Neural-network predictions for possibly hypothetical materials

Crystal & Symmetry & System & Method & Result \\
\hline
Zr$_3$Sc$_3$Ga$_3$Ag$_3$Ge$_2$Pt$_{10}$ & P4mm & - & ML-r2SCAN & elastic constant (C11) 232 GPa \\
Ca$_2$Be$_7$As$_6$O$_{24}$ & P$\bar{1}$ & - & ML-r2SCAN & hydrostatic bulk modulus 89 GPa \\
CuFe$_3$Ra$_2$Se$_3$O$_{15}$ & P$\bar{1}$ & - & ML-r2SCAN+U & vibrational free energy (600 K) -67 meV/atom \\
Au$_2$IrSc & P4/mmm & - & ML-r2SCAN & interband ε2 (1.5 eV) 39.2 \\
Sn$_2$Ni$_8$In & Immm & - & ML-r2SCAN & colour CIELAB (L*) 80.3 \\
Cs35Gd3Bi18Au10 & R-3m & - & ML-GW (G0W0@r2SCAN) & predicted least direct gap with spin-orbit coupling 1.29 eV \\
MnCaAg$_2$O$_4$ & P2/m & at T = 300 K & ML-r2SCAN+U & lattice thermal conductivity 12.6 W/(m K) \\
ScSSe & Cmcm & - & ML-r2SCAN+rVV10 & elastic constant (C13) 38 GPa \\